Estimated by a model fitted to DFT

diamond cubic Si (No. 227), Pd–Sn defect pair ($\mathrm{Pd_{Si}}$–$\mathrm{Sn_{Si}}$)
functional: surrogate hybrid DFT (HSE06)
association energy for ($\mathrm{Pd_{Si}}$–$\mathrm{Sn_{Si}}$)$^{1-}$ from $\mathrm{Pd_{Si}}^{1-}$ + $\mathrm{Sn_{Si}}^{0}$ (positive = bound): 0.13 eV

monoclinic InGaZnO$_{4}$ (No. 10), F–Cr defect pair ($\mathrm{F_{O}}$–$\mathrm{Cr_{i}}$), an ordered alloy
functional: estimated hybrid DFT (HSE06)
association energy for ($\mathrm{F_{O}}$–$\mathrm{Cr_{i}}$)$^{1+}$ from $\mathrm{F_{O}}^{1+}$ + $\mathrm{Cr_{i}}^{0}$ (positive = bound): 0.24 eV